Approximate values from a learned model for known or invented materials

At the ML-DFT (r2SCAN) level, Ir2FeSn (I4/mmm) shows a reflectance (650 nm) of 50.1 %.
At the ML-DFT (r2SCAN) level, hexagonal Sc₆MoBi₂ (P6̄2m) shows a reflectance (650 nm) of 50.0 %.
At the ML-DFT (r2SCAN) level, VCoRuRh (Fmmm) shows a reflectance (650 nm) of 69.6 %.
According to ML-DFT (r2SCAN), orthorhombic Hf₃MgBiSb₃Ir₈ (Cmcm) has a reflectance (650 nm) of 51.9 %.
At the ML-DFT (r2SCAN) level, tetragonal La₄YAu₅ (P4/mmm) shows a reflectance (650 nm) of 58.6 %.
At the ML-DFT (r2SCAN) level, monoclinic Y₄Mg₅Pd (Cm) shows a reflectance (650 nm) of 59.9 %.
At the ML-DFT (r2SCAN) level, Mo2SiC (R-3m) shows a reflectance (650 nm) of 61.3 %.
According to ML-DFT (r2SCAN), orthorhombic ZrGeZn₂ (Cmcm) has a reflectance (650 nm) of 54.5 %.
According to ML-DFT (r2SCAN), monoclinic La₂FeCuZn (P2₁/m) has a reflectance (650 nm) of 59.7 %.
According to ML-DFT (r2SCAN), monoclinic Ir₂Al₅ (C2/c) has a reflectance (650 nm) of 47.3 %.
At the ML-DFT (r2SCAN) level, rhombohedral La₄CdGa₆Ni₈Ag (R3m) shows a reflectance (650 nm) of 57.1 %.
At the ML-DFT (r2SCAN) level, rhombohedral HoHf₃ (R3̄m) shows a reflectance (650 nm) of 54.1 %.
At the ML-DFT (r2SCAN) level, cubic SnMgNiZn (F4̄3m) shows a reflectance (650 nm) of 59.4 %.
According to ML-DFT (r2SCAN), hexagonal SrGa₂Ir₃Ru₃Rh (P6/mmm) has a reflectance (650 nm) of 62.7 %.
At the ML-DFT (r2SCAN) level, Rh5Pt4Zn (Pmmm) shows a reflectance (650 nm) of 78.3 %.
At the ML-DFT (r2SCAN) level, ZrPt4In (Cmcm) shows a reflectance (650 nm) of 55.2 %.
At the ML-DFT (r2SCAN) level, monoclinic Zr₂PdPt (P2₁/m) shows a reflectance (650 nm) of 53.9 %.
According to ML-DFT (r2SCAN), tetragonal Al₄In₃PdRh₄Au₄ (I4mm) has a reflectance (650 nm) of 59.1 %.
According to ML-DFT (r2SCAN), triclinic Zr₅Al (P1) has a reflectance (650 nm) of 61.1 %.
According to ML-DFT (r2SCAN), tetragonal Sr₂InSiGeIr₂Pd₇ (P4mm) has a reflectance (650 nm) of 57.2 %.
According to ML-DFT (r2SCAN), orthorhombic MgPt₄Au (Cmmm) has a reflectance (650 nm) of 67.6 %.
At the ML-DFT (r2SCAN) level, monoclinic La₅Zr₃Tl₂Zn₃Ni₆ (P2/m) shows a reflectance (650 nm) of 55.1 %.
At the ML-DFT (r2SCAN) level, cubic In₅Cu₂Ag₂Ge₂Au₅ (Im3̄) shows a reflectance (650 nm) of 74.6 %.
According to ML-DFT (r2SCAN), orthorhombic Mg₂Ta₃B₅Mo₃Br₂ (Fmmm) has a reflectance (650 nm) of 44.6 %.